Machine-learning estimates, not calculations

* film of IrGe (101) [Pnma] on Ba$_2$HfS$_4$ (001) [I4/mmm]: ML-r²SCAN+rVV10 (remark: this method failed a lab check: work of separation) work of separation 0.8 J/m²
* film of Nb$_3$B$_2$ (110) [P4/mbm] on WN (0001) [P-6m2]: ML-r²SCAN+rVV10 work of separation 6.3 J/m²
* film of YInO$_3$ (10-10) [P6$_3$cm] on CaCl$_2$ (100) [Pnnm]: ML-r²SCAN+rVV10 work of separation 0.7 J/m²
* film of V$_6$Si$_5$ (011) [Ibam] on HfW$_2$ (110) [Fd-3m]: ML-r²SCAN+rVV10 work of separation 4.8 J/m²
* film of Al (100) [Fm-3m] on YMg (110) [Pm-3m]: ML-r²SCAN+rVV10 work of separation 2.3 J/m²
* Fm-3m TbTe(100) on R-3m NaRhO2(10-14): ML-r²SCAN+rVV10 (remark: this method failed a lab check: work of separation) work of separation 1.6 J/m²
* film of Ba$_3$P$_2$O$_8$ (0001) [R-3m] on Li$_2$O (111) [Fm-3m]: ML-r²SCAN+rVV10 work of separation 0.5 J/m²
* film of Ni$_2$Si (101) [Pnma] on LaVO$_4$ (010) [P2$_1$/c]: ML-r²SCAN+rVV10 (remark: this method failed a lab check: work of separation) work of separation 1 J/m²